ML estimates (not calculations)

ML-HSE06 + SOC predicts that a GaAsSb (81.25% Sb)/In0.5Al0.4375Ga0.0625As heterostructure, coherently strained to (001)-oriented GaSb (remark: this method failed a lab check) has an E_v(GaAs0.1875Sb0.8125) - E_v(In0.5Al0.4375Ga0.0625As) of 0.61 eV.

ML-HSE06 + SOC predicts that a Si/AlPSb (37.5% Sb) heterostructure, coherently strained to (001)-oriented Si0.5Ge0.5 (remark: this method failed a lab check) has an E_v(Si) - E_v(AlP0.625Sb0.375) of -0.25 eV.

ML-HSE06 + SOC predicts that an In0.25Ga0.75As0.1875Sb0.8125/ZnSeTe (81.25% Te) heterostructure, coherently strained to (001)-oriented GaSb (remark: this method failed a lab check) has an E_v(In0.25Ga0.75As0.1875Sb0.8125) - E_v(ZnSe0.1875Te0.8125) of 0.71 eV.

ML-HSE06 + SOC gives an AlGaP (50% Al)/GaAsP (50% P) heterostructure, coherently strained to (001)-oriented GaAs (remark: this method failed a lab check) an E_v(Al0.5Ga0.5P) - E_v(GaAs0.5P0.5) of -0.45 eV.

ML-HSE06 + SOC predicts that a GaAsP (6.25% P)/AlSb heterostructure, coherently strained to (001)-oriented GaAs (remark: this method failed a lab check) has an E_v(GaAs0.9375P0.0625) - E_v(AlSb) of -0.73 eV.

ML-HSE06 + SOC predicts that a ZnCdSe (43.75% Zn)/GaAsSb (93.75% Sb) heterostructure, coherently strained to (001)-oriented InP (remark: this method failed a lab check) has an E_v(Zn0.4375Cd0.5625Se) - E_v(GaAs0.0625Sb0.9375) of -1.63 eV.

ML-HSE06 + SOC gives a MgZnO (18.75% Mg)/AlGaN (62.5% Al) heterostructure, coherently strained to (0001)-oriented Al0.1875Ga0.8125N (remark: this method failed a lab check) an E_v(Mg0.1875Zn0.8125O) - E_v(Al0.625Ga0.375N) of 0.38 eV.

ML-HSE06 + SOC gives an InGaSb (12.5% In)/In0.625Ga0.375As0.6875Sb0.3125 heterostructure, coherently strained to (001)-oriented GaSb (remark: this method failed a lab check) an E_v(In0.125Ga0.875Sb) - E_v(In0.625Ga0.375As0.6875Sb0.3125) of 0.33 eV.

ML-HSE06 + SOC predicts that an InGaAs (18.75% In)/InAlP (62.5% In) heterostructure, coherently strained to (001)-oriented GaP (remark: this method failed a lab check) has an E_v(In0.1875Ga0.8125As) - E_v(In0.625Al0.375P) of 0.73 eV.

ML-HSE06 + SOC gives an AlGaP (56.25% Al)/InGaP (75% In) heterostructure, coherently strained to (001)-oriented GaP0.5625Sb0.4375 (remark: this method failed a lab check) an E_v(Al0.5625Ga0.4375P) - E_v(In0.75Ga0.25P) of -0.08 eV.

ML-HSE06 + SOC gives an In0.125Ga0.875As0.25P0.75/InAlP (56.25% In) heterostructure, coherently strained to (001)-oriented GaAs (remark: this method failed a lab check) an E_v(In0.125Ga0.875As0.25P0.75) - E_v(In0.5625Al0.4375P) of 0.44 eV.

ML-HSE06 + SOC predicts that an AlGaAs (43.75% Al)/GaP heterostructure, coherently strained to (110)-oriented GaP (remark: this method failed a lab check) has an E_v(Al0.4375Ga0.5625As) - E_v(GaP) of 0.54 eV.

ML-HSE06 + SOC gives InAs0.5P0.5/In0.75Al0.25As0.625P0.375 on InP(001) (remark: this method failed a lab check) an E_v(InAs0.5P0.5) - E_v(In0.75Al0.25As0.625P0.375) of 0.13 eV.

ML-HSE06 + SOC predicts that In0.25Ga0.75As/MgS0.4375Se0.5625 on ZnSe(001) (remark: this method failed a lab check) has an E_v(In0.25Ga0.75As) - E_v(MgS0.4375Se0.5625) of 2.06 eV.

ML-HSE06 + SOC predicts that an InAsP (56.25% P)/HgMgSe (31.25% Hg) heterostructure, coherently strained to (001)-oriented InAs (remark: this method failed a lab check) has an E_v(InAs0.4375P0.5625) - E_v(Hg0.3125Mg0.6875Se) of 0.79 eV.

ML-HSE06 + SOC gives a Zn0.125Cd0.875S0.5625Te0.4375/InAs heterostructure, coherently strained to (001)-oriented GaAs0.25Sb0.75 (remark: this method failed a lab check) an E_v(Zn0.125Cd0.875S0.5625Te0.4375) - E_v(InAs) of -0.44 eV.

ML-HSE06 + SOC gives an In0.0625Al0.3125Ga0.625As0.25P0.75/ZnSSe (62.5% Se) heterostructure, coherently strained to (110)-oriented GaAs (remark: this method failed a lab check) an E_v(In0.0625Al0.3125Ga0.625As0.25P0.75) - E_v(ZnS0.375Se0.625) of 0.71 eV.

ML-HSE06 + SOC gives an AlGaAs (43.75% Al)/In0.0625Al0.3125Ga0.625P heterostructure, coherently strained to (001)-oriented GaAs (remark: this method failed a lab check) an E_v(Al0.4375Ga0.5625As) - E_v(In0.0625Al0.3125Ga0.625P) of 0.25 eV.

ML-HSE06 + SOC predicts that an AlGaAs (31.25% Al)/MgS heterostructure, coherently strained to (110)-oriented ZnSe (remark: this method failed a lab check) has an E_v(Al0.3125Ga0.6875As) - E_v(MgS) of 2.50 eV.

ML-HSE06 + SOC predicts that an AlGaSb (37.5% Al)/Hg0.125Zn0.6875Cd0.1875Se heterostructure, coherently strained to (001)-oriented InAs (remark: this method failed a lab check) has an E_v(Al0.375Ga0.625Sb) - E_v(Hg0.125Zn0.6875Cd0.1875Se) of 1.03 eV.

ML-HSE06 + SOC gives an AlAsSb (50% Sb)/ZnTe heterostructure, coherently strained to (001)-oriented InP (remark: this method failed a lab check) an E_v(AlAs0.5Sb0.5) - E_v(ZnTe) of -0.06 eV.

ML-HSE06 + SOC predicts that a SiGe (56.25% Ge)/SiGe (21.875% Ge) heterostructure, coherently strained to (001)-oriented Si (remark: this method failed a lab check) has an E_v(Si0.4375Ge0.5625) - E_v(Si0.78125Ge0.21875) of 0.36 eV.

ML-HSE06 + SOC predicts that In0.375Ga0.625As0.1875P0.8125/Hg0.25Cd0.125Mg0.625S on ZnSe(110) (remark: this method failed a lab check) has an E_v(In0.375Ga0.625As0.1875P0.8125) - E_v(Hg0.25Cd0.125Mg0.625S) of 1.32 eV.

ML-HSE06 + SOC gives Al0.6875In0.3125As0.25P0.625Sb0.125/AlP on AlAs(001) (remark: this method failed a lab check) an E_v(Al0.6875In0.3125As0.25P0.625Sb0.125) - E_v(AlP) of 0.60 eV.